# Learned estimates of DFT results for known or invented materials

ordered Zr0.25Ti0.75O2 [P2/c, #13] was studied in ML-r2SCAN meta-GGA, where its m_h* equals 2.53 m₀.